Machine-learned estimates follow: all values approximate what the named method would give, and none is a calculation or measurement. Some random noise has been added.

The entry for Bi substituting for Se next to an adsorbed H atom in WSe2 monolayer records the estimated hybrid DFT (HSE06) pair dissociation energy (energy needed to split the neutral pair into isolated neutral defects) as about 1.8 eV.
Applied to the Pt(001)/GaPO4(01-12) junction incorporating a sheet density of 3.7e14 O atoms per cm² (remark: this method failed a lab check: a work of adhesion's change between two substrates), estimated r2SCAN+rVV10 gives the work of separation as about 0.9 J/m^2.
Checked the estimated hybrid DFT (HSE06) binding energy (positive if they attract) (between neutral defects) for Co on Ge's site next to interstitial F in alpha-quartz GeO2 (P3121) and got about 2.4 eV.
Checked the estimated hybrid DFT (HSE06) binding energy of the complex for neutral defects (positive if bound) for a missing O atom next to vanadium replacing Ge in α-quartz germanium oxide (P3121) and got about 0.05 eV.
As for a vacancy of O next to interstitial Pd in wurtzite BeO (P63mc), the binding energy (energy cost of separating the pair) for neutral pair from neutral constituents with estimated hybrid DFT (HSE06) comes out at about 6.75 eV.
In the estimated hybrid DFT (HSE06) description of Zr in an interstitial position neighboring a substitutional Ta impurity at the Ge site in zincblende SiGe (#216, chemically ordered alloy), the E$_{b}$ (positive means attraction) for neutral pair from neutral constituents is 1.6 eV.
At the estimated DFT (r2SCAN) level, the work of adhesion (energy per area to part the interface into relaxed surfaces, leaving the impurity where the energy is lower) for Ni2Si(100) coated with Cr(110), with O at a dose of 1.1e15 cm^-2 at the boundary (remark: not checked against measurements) is 1.2 J/m^2.
Entry for the Pt_Zn–Al_Zn pair in cubic ZnS: estimated hybrid DFT (HSE06) binding energy (positive if they attract) (between neutral defects) = about 0.9 eV.
The estimated DFT (r2SCAN) data give the work of separation (relaxed separated slabs minus the joined interface, per unit area, with the impurity on its preferred side) for an overlayer of Sn(100) on WSi2(001) with H impurities at 3.9e14 cm⁻² at the buried interface (remark: not checked against measurements) as 0.9 J/m^2.
For the Ga-Co pair (GaSn–CoSn) in α-stannous oxide (P4/nmm), the estimated hybrid DFT (HSE06) binding energy (positive if they attract) (between neutral defects) is 0.4 eV.
Our estimated DFT (r2SCAN) estimate of the segregation energy per atom (most stable interface position minus a position inside the semiconductor) for one P atom in place of a host Si atom at the plane of contact between LuSi and SiGe(100) (remark: an idealized interface) is 0.0 eV.
What does estimated DFT (r2SCAN) give for the dopant segregation energy (positive if the dopant prefers the semiconductor interior to every interface site) of Se on the Ge sublattice at the plane of contact between Tl and Ge(110) (remark: an idealized interface)? -2.4 eV.
